Approximate values from a learned model for real and hypothetical materials.

ML-r2SCAN+rVV10 run on Ca2O17P6 in P21, no. 4 finished: estimated energy gap = 6.29 eV
ML-r²SCAN run on Eu2AuH5 in I4mm finished: estimated energy gap = 0.04 eV
ML-r2SCAN+rVV10 run on Pb2RaSe3 in Immm, no. 71 finished: estimated energy gap = 1.56 eV
ML-r2SCAN+rVV10 run on Ag2Hg4S8Se3Si2 in P21/c, no. 14 finished: estimated energy gap = 1.36 eV
ML-r²SCAN run on BaTiNi in Pnma finished: estimated energy gap = 0.00 eV
ML-r²SCAN run on BIrRh in P21/m, no. 11 finished: estimated energy gap = 0.00 eV
ML-r2SCAN+D4 run on GeSe4Ti in Cmc21, no. 36 finished: estimated energy gap = 0.49 eV
ML-r2SCAN+rVV10 run on Cd3Ga8S3Se13 in P1, no. 1 finished: estimated energy gap = 1.84 eV